Rough figures, taken from calculations and perturbed at random

We ran approximate HSE06 on one Mg atom in place of a host In atom and a single Mg atom replacing In on neighbouring sites in c-In2O3 and found that its defect-pair binding energy for Mg_In(-1) + Mg_In(-1) → Mg_In–Mg_In(-2) is -0.65 eV.